Estimates, from a fitted model

For each compound: ML-estimated bandgap [eV]; ML-estimated modulus of compression [GPa]
Zn0.6Cd0.4GeP2, 2.0 79
YSr2SbO6, 4.1 144
Sn0.44Ca0.56Se, 1.1 46.2
LiVCd0.9Pb0.1O4, 3.0 82
Cs2Sn2.75HgGe0.25Se8, 2.0 17.8
Zn0.9Na0.1O, 3.2 124
In2Rb3Br9, 3.4 13.0
FeYS3, 0.8 72
Sn2O2N2F, 2.7 83
Bi4Ge0.5Si2.5O12, 4.3 71
In2SnGeSe6, 1.5 31.7
NiRh2O4, 1.8 190
NaNb0.95Ta0.05O3, 3.4 118
Al2Fe2Bi1.9Sb0.1S9, 1.0 36.7
VCs6As6, 0.72 16.2
Cr3Mg2SbN6, 1.6 172
Co0.7Pb0.3Se, 0.42 52
AsPO, 2.4 18.4
Fe3RbH6S2O14, 2.5 52
Hf4BaN6, 2.2 159
Na0.8Li0.2PbN, 1.0 38.4
BaNaBiO3, 2.8 44.4
La1.64Ti0.36N0.66O2.28, 2.3 130
KPrCl4, 6.2 26.1
Rb0.75K0.25AuBr3, 1.4 15.3
Cr5NaO8, 2.6 177
MgNdB5O10, 7.2 153
KLu2.8Sc0.2F10, 9.8 77
Sn2K6Te7, 1.5 12.8
Sn0.99Cr0.01Se, 0.9 33.3
Pt3CaO4, 0.36 225
Tl0.9In0.8Sn0.1Se2, 1.7 24.3